Neural-network predictions for materials that may not exist (not first-principles results)

Crystal	Symmetry	Case	Method	Remark	Result
Hf (0001)/1L-Bi2Se3 junction	-	-	ML-r2SCAN+rVV10 with HSE06 band edges	this method failed a lab check	electron barrier -0.5 eV
Mg13Si2P6	I-43m, #217	-	ML-DFT (r2SCAN)	-	estimated band gap 1.3 eV
RuZr2Si2	P4/mbm, #127	-	ML-DFT (r2SCAN)	-	bulk modulus 177 GPa
OsHf7O16	P2221, #17	temperature: 300	ML-DFT (r2SCAN)	-	mean lattice thermal conductivity with one isotope of each element at 300 K by the Boltzmann equation in r2SCAN 5 W/(m K)